Task: estimate the ML model of a dielectric-dependent hybrid + spin-orbit coupling result for the K0.5Na0.5Ta0.75Sb0.25O3/PbGe0.25Ti0.75O3 interface on a (001) LSAT substrate (remark: this method failed a lab check).
Answer: VBO (first layer − the second layer) -1.73 eV